Approximate values from a learned model for real and hypothetical materials (not first-principles results)

Calculations on BiAsTe2S (R3m) with ML-r2SCAN shifted to the HSE06 gap with spin–orbit coupling yield an onset of direct absorption at 1 per μm of 0.6 eV.

Calculations on cerium nickel chloride (CeNiCl₆) (P-31m) with ML-r2SCAN+U+rVV10 shifted to the HSE06 gap yield an onset of direct absorption at 1 per μm of 2.8 eV.

Calculations on seleninyl fluoride (SeOF₂) (Pca2₁) with ML-r2SCAN+rVV10 shifted to the HSE06 gap yield an onset of direct absorption at 1 per μm of 5.8 eV.

Calculations on AgP3O4 (Pbca) with ML-r2SCAN shifted to the HSE06 gap yield an onset of direct absorption at 1 per μm of 4.0 eV.